Properties predicted by machine learning for real and hypothetical materials (not calculations):

At the ML-r²SCAN level, Pd₇Zr₃Ge₄ [C2/m] shows an absorptive part of the interband relative permittivity at 1 eV of 34.2. At the ML-r²SCAN level, Ga₂PdBa₂ [C2/m] shows an absorptive part of the interband relative permittivity at 1 eV of 30.0. At the ML-r²SCAN level, Ag₄GaInZn₃Al [P4̄m2] shows an absorptive part of the interband relative permittivity at 1 eV of 37.8. According to ML-r²SCAN, Pt₄Rh₅ [I4/mmm] has an absorptive part of the interband relative permittivity at 1 eV of 54.4. According to ML-r²SCAN, Zn₇Pd₄Sr₃ [C2/m] has an absorptive part of the interband relative permittivity at 1 eV of 39.4. At the ML-r²SCAN level, Zn₂MgCa₄ [I4/mmm] shows an absorptive part of the interband relative permittivity at 1 eV of 28.3. At the ML-r²SCAN level, Cr₈Ti₃ [C2/m] shows an absorptive part of the interband relative permittivity at 1 eV of 29.0. According to ML-r²SCAN, Ru₃Ca₄Ge [Pmm2] has an absorptive part of the interband relative permittivity at 1 eV of 18.9. At the ML-r²SCAN level, Ni₃Th₈Pr₆Ce₄N₂₁ [R3] shows an absorptive part of the interband relative permittivity at 1 eV of 6.2. At the ML-r²SCAN level, In₄RhIrCa₂ [Amm2] shows an absorptive part of the interband relative permittivity at 1 eV of 27.2. At the ML-r²SCAN level, Cu₅PtY₃ [P6̄2m] shows an absorptive part of the interband relative permittivity at 1 eV of 38.4. At the ML-r²SCAN level, Ti3Cr2In3Ni4 [Immm] shows an absorptive part of the interband relative permittivity at 1 eV of 32.9. According to ML-r²SCAN, ZrHfN [I4̄m2] has an absorptive part of the interband relative permittivity at 1 eV of 27.3. According to ML-r²SCAN, Ga₃AuNb₂ [P6₃/mmc] has an absorptive part of the interband relative permittivity at 1 eV of 35.4. At the ML-r²SCAN level, Rh₂Mo₂V₃Mn [I4/mmm] shows an absorptive part of the interband relative permittivity at 1 eV of 61. According to ML-r²SCAN, Ru₅HfSc₂As₂ [P4/mbm] has an absorptive part of the interband relative permittivity at 1 eV of 17.9. At the ML-r²SCAN level, Cr₃MgNd₄SiSe₇ [Immm] shows an absorptive part of the interband relative permittivity at 1 eV of 7.3. According to ML-r²SCAN, AuBa₃Si [P2₁/m] has an absorptive part of the interband relative permittivity at 1 eV of 16.7. At the ML-r²SCAN level, InCo₂Mg₆ [R3m] shows an absorptive part of the interband relative permittivity at 1 eV of 41.6. According to ML-r²SCAN, Ga₄Ir₂Ba₃ [C2/m] has an absorptive part of the interband relative permittivity at 1 eV of 25.6. At the ML-r²SCAN level, OPd₁₂B₆ [R3̄m] shows an absorptive part of the interband relative permittivity at 1 eV of 30.9. At the ML-r²SCAN level, Li₂TiYP₄ [P2/m] shows an absorptive part of the interband relative permittivity at 1 eV of 13.3. According to ML-r²SCAN, Pt₈Pd₂Rh [C2/m] has an absorptive part of the interband relative permittivity at 1 eV of 63. At the ML-r²SCAN level, SrRuPd2 [P4/nmm] shows an absorptive part of the interband relative permittivity at 1 eV of 33.2. At the ML-r²SCAN level, Ru2RhPt [P4/mmm] shows an absorptive part of the interband relative permittivity at 1 eV of 82. According to ML-r²SCAN, Zr2Au [P3m1] has an absorptive part of the interband relative permittivity at 1 eV of 42.9. According to ML-r²SCAN, Hf₂InGa₂Ge₅Ir₁₀ [P6̄2m] has an absorptive part of the interband relative permittivity at 1 eV of 26.5. At the ML-r²SCAN level, AuAgYSi₂ [I4̄m2] shows an absorptive part of the interband relative permittivity at 1 eV of 27.1. According to ML-r²SCAN, NiSr₃O₅ [P4/mmm] has an absorptive part of the interband relative permittivity at 1 eV of 3.23. According to ML-r²SCAN, Cu₆Y₅ [Cmmm] has an absorptive part of the interband relative permittivity at 1 eV of 44.1. At the ML-r²SCAN level, LaCrAg4In2 [R-3m] shows an absorptive part of the interband relative permittivity at 1 eV of 37.1. According to ML-r²SCAN, Ba₆Al₁₄Ge₃Os₇ [I4̄3m] has an absorptive part of the interband relative permittivity at 1 eV of 20.5.